# A fitted model's guesses for materials that may not exist (not calculations)

ML-HSE06 with spin–orbit coupling predicts that In0.3125Ga0.6875As0.375P0.625/GaAs0.8125P0.1875 on GaAs(001) (remark: this method failed a lab check) has a valence band step from GaAs0.8125P0.1875 to In0.3125Ga0.6875As0.375P0.625 of -0.18 eV. ML-HSE06 with spin–orbit coupling predicts that In0.5625Al0.4375As/GaSb on InP(001) (remark: this method failed a lab check) has a valence band step from GaSb to In0.5625Al0.4375As of -1.09 eV. ML-HSE06 with spin–orbit coupling predicts that AlSb/In0.1875Al0.8125N on GaN(10−10) (remark: this method failed a lab check) has a valence band step from In0.1875Al0.8125N to AlSb of 1.98 eV. ML-HSE06 with spin–orbit coupling gives HgMgS (Hg content 31.25%)/GaAsP (P content 25%) on a (110) GaAs substrate (remark: this method failed a lab check) a valence band step from GaAs0.75P0.25 to Hg0.3125Mg0.6875S of -1.57 eV. ML-HSE06 with spin–orbit coupling predicts that AlGaAs (Al content 12.5%)/AlAs on a (001) AlAs0.75Sb0.25 substrate (remark: this method failed a lab check) has a valence band step from AlAs to Al0.125Ga0.875As of 0.52 eV. ML-HSE06 with spin–orbit coupling gives In0.5625Al0.0625Ga0.375As/In0.4375Al0.5625As0.875Sb0.125 on a (001) InP substrate (remark: this method failed a lab check) a valence band step from In0.4375Al0.5625As0.875Sb0.125 to In0.5625Al0.0625Ga0.375As of 0.08 eV. ML-HSE06 with spin–orbit coupling gives AlAsSb (Sb content 50%)/In0.4375Ga0.5625As0.75P0.25 on a (001) InP substrate (remark: this method failed a lab check) a valence band step from In0.4375Ga0.5625As0.75P0.25 to AlAs0.5Sb0.5 of -0.01 eV. ML-HSE06 with spin–orbit coupling gives AlAs/GaP on a (001) GaAs substrate (remark: this method failed a lab check) a valence band step from GaP to AlAs of -0.29 eV. ML-HSE06 with spin–orbit coupling predicts that In0.3125Ga0.6875As/In0.3125Al0.6875P on GaAs(001) (remark: this method failed a lab check) has a valence band step from In0.3125Al0.6875P to In0.3125Ga0.6875As of 0.93 eV. ML-HSE06 with spin–orbit coupling predicts that Zn0.625Cd0.375S/Ge on GaP(001) (remark: this method failed a lab check) has a valence band step from Ge to Zn0.625Cd0.375S of -2.15 eV. ML-HSE06 with spin–orbit coupling predicts that AlGaAs (Al content 87.5%)/In0.1875Al0.375Ga0.4375As0.75Sb0.25 on a (001) GaAs substrate (remark: this method failed a lab check) has a valence band step from In0.1875Al0.375Ga0.4375As0.75Sb0.25 to Al0.875Ga0.125As of -0.80 eV. ML-HSE06 with spin–orbit coupling predicts that Al0.8125Ga0.1875As0.5P0.5/AlGaAs (Al content 31.25%) on a (001) In0.4375Ga0.5625As substrate (remark: this method failed a lab check) has a valence band step from Al0.3125Ga0.6875As to Al0.8125Ga0.1875As0.5P0.5 of -0.40 eV. ML-HSE06 with spin–orbit coupling gives Si0.875Ge0.03125Sn0.09375/Ge on Si0.40625Ge0.59375(001) (remark: this method failed a lab check) a valence band step from Ge to Si0.875Ge0.03125Sn0.09375 of -0.60 eV. ML-HSE06 with spin–orbit coupling gives InAlP (In content 81.25%)/Zn0.3125Mg0.6875S0.875Te0.125 on a (001) AlP0.5625Sb0.4375 substrate (remark: this method failed a lab check) a valence band step from Zn0.3125Mg0.6875S0.875Te0.125 to In0.8125Al0.1875P of 0.76 eV. ML-HSE06 with spin–orbit coupling gives Hg0.0625Zn0.9375Se0.5Te0.5/InP on a (001) GaAs substrate (remark: this method failed a lab check) a valence band step from InP to Hg0.0625Zn0.9375Se0.5Te0.5 of 0.24 eV. ML-HSE06 with spin–orbit coupling gives Hg0.25Cd0.75S0.125Se0.875/HgMgSe (Hg content 68.75%) on a (110) CdTe substrate (remark: this method failed a lab check) a valence band step from Hg0.6875Mg0.3125Se to Hg0.25Cd0.75S0.125Se0.875 of -0.07 eV. ML-HSE06 with spin–orbit coupling gives InGaAs (In content 37.5%)/In0.3125Ga0.6875As0.5P0.5 on a (001) AlAs0.8125Sb0.1875 substrate (remark: this method failed a lab check) a valence band step from In0.3125Ga0.6875As0.5P0.5 to In0.375Ga0.625As of 0.20 eV. ML-HSE06 with spin–orbit coupling predicts that InAlAs (In content 56.25%)/GaAs on a (001) AlP substrate (remark: this method failed a lab check) has a valence band step from GaAs to In0.5625Al0.4375As of -0.05 eV. ML-HSE06 with spin–orbit coupling predicts that Cd0.1875Mg0.8125S0.6875Se0.3125/In0.125Al0.125Ga0.75As0.875Sb0.125 on GaAs(001) (remark: this method failed a lab check) has a valence band step from In0.125Al0.125Ga0.75As0.875Sb0.125 to Cd0.1875Mg0.8125S0.6875Se0.3125 of -2.10 eV. ML-HSE06 with spin–orbit coupling gives Cd0.25Mg0.75S0.1875Se0.8125/Al0.4375Ga0.5625As0.3125Sb0.6875 on a (001) ZnTe substrate (remark: this method failed a lab check) a valence band step from Al0.4375Ga0.5625As0.3125Sb0.6875 to Cd0.25Mg0.75S0.1875Se0.8125 of -1.90 eV. ML-HSE06 with spin–orbit coupling predicts that Si0.6875Ge0.3125/In0.375Al0.25Ga0.375As on In0.3125Ga0.6875As(001) (remark: this method failed a lab check) has a valence band step from In0.375Al0.25Ga0.375As to Si0.6875Ge0.3125 of 0.29 eV. ML-HSE06 with spin–orbit coupling gives InGaAs (In content 43.75%)/Al0.375Ga0.625As0.9375Sb0.0625 on a (001) GaAs substrate (remark: this method failed a lab check) a valence band step from Al0.375Ga0.625As0.9375Sb0.0625 to In0.4375Ga0.5625As of 0.24 eV. ML-HSE06 with spin–orbit coupling gives Zn0.1875Cd0.8125Se/In0.6875Al0.3125As0.6875Sb0.3125 on GaSb(001) (remark: this method failed a lab check) a valence band step from In0.6875Al0.3125As0.6875Sb0.3125 to Zn0.1875Cd0.8125Se of -0.95 eV. ML-HSE06 with spin–orbit coupling predicts that In0.125Al0.25Ga0.625N/Al0.5625Ga0.4375N on In0.25Ga0.75N(0001) (remark: this method failed a lab check) has a valence band step from Al0.5625Ga0.4375N to In0.125Al0.25Ga0.625N of 0.15 eV. ML-HSE06 with spin–orbit coupling predicts that In0.5625Al0.4375As0.875P0.125/In0.9375Al0.0625As0.5P0.5 on InP(001) (remark: this method failed a lab check) has a valence band step from In0.9375Al0.0625As0.5P0.5 to In0.5625Al0.4375As0.875P0.125 of -0.09 eV. ML-HSE06 with spin–orbit coupling predicts that AlGaAs (Al content 6.25%)/In0.1875Ga0.8125P0.8125Sb0.1875 on a (001) In0.125Al0.875As substrate (remark: this method failed a lab check) has a valence band step from In0.1875Ga0.8125P0.8125Sb0.1875 to Al0.0625Ga0.9375As of 0.02 eV. ML-HSE06 with spin–orbit coupling gives GaAs/Al0.1875Ga0.8125As0.75Sb0.25 on GaAs(001) (remark: this method failed a lab check) a valence band step from Al0.1875Ga0.8125As0.75Sb0.25 to GaAs of -0.29 eV. ML-HSE06 with spin–orbit coupling gives ZnSeTe (Te content 75%)/MgSe on a (001) InP substrate (remark: this method failed a lab check) a valence band step from MgSe to ZnSe0.25Te0.75 of 1.76 eV. ML-HSE06 with spin–orbit coupling gives In0.8125Al0.1875As/InAs0.625P0.375 on GaAs(001) (remark: this method failed a lab check) a valence band step from InAs0.625P0.375 to In0.8125Al0.1875As of 0.05 eV. ML-HSE06 with spin–orbit coupling predicts that In0.25Al0.75As0.1875P0.8125/AlGaAs (Al content 93.75%) on a (001) GaP substrate (remark: this method failed a lab check) has a valence band step from Al0.9375Ga0.0625As to In0.25Al0.75As0.1875P0.8125 of -0.32 eV. ML-HSE06 with spin–orbit coupling gives In0.3125Ga0.6875As0.1875Sb0.8125/InGaP (In content 75%) on a (001) GaAs substrate (remark: this method failed a lab check) a valence band step from In0.75Ga0.25P to In0.3125Ga0.6875As0.1875Sb0.8125 of 1.45 eV. ML-HSE06 with spin–orbit coupling gives Zn0.875Mg0.125Se/In0.3125Al0.6875As0.5Sb0.5 on In0.1875Al0.8125As(001) (remark: this method failed a lab check) a valence band step from In0.3125Al0.6875As0.5Sb0.5 to Zn0.875Mg0.125Se of -1.45 eV.